Estimated by a model fitted to DFT

Task: estimate the surrogate hybrid DFT (HSE06) result for a La–Cu defect pair (La_Y–Cu_i) in bixbyite Y2O3.
Answer: binding energy (positive if they attract) (La_Y(0) + Cu_i(+3) → La_Y–Cu_i(+3)) 0.11 eV

Task: estimate the surrogate hybrid DFT (HSE06) result for Re on C's site next to interstitial C in 4H-SiC (P63mc) (remark: shallow levels aren't counted).
Answer: transition level below conduction band (0/-1) 0.56 eV

Q: What does ML-predicted hybrid DFT (HSE06) give for a Mg–N defect pair (Mg_Si–N_i) in β-Si3N4 (remark: shallow levels aren't counted)?
A: The transition level above valence band (+2/+1) is 0.67 eV.

Q: What does estimated hybrid DFT (HSE06) give for a Re–S defect pair (Re_Ga–S_N) in wurtzite GaN?
A: The binding energy (positive if they attract) (Fermi level at the valence band's top) is -1.95 eV.